Predictions of a model fitted to DFT for known or invented materials (not calculations).

Q: What does ML-r2SCAN give for Hf2PdAu (Fm-3m)?
A: The interband imaginary permittivity ε″ at 5 eV is 10.

Task: estimate the ML-r2SCAN result for HfTi3PdB7 (P-3m1, No. 164).
Answer: magnetic moment 0.00 μB per atom

Task: estimate the ML-r2SCAN+rVV10 result for BiAlS3 (R-3).
Answer: largest phonon band gap 0 cm-1

Q: What does ML-r2SCAN+rVV10 with HSE06 band edges give for NaI (100)/hexagonal CdSe (10-10)?
A: The ΔE_c (film relative to the substrate) is 2.3 eV.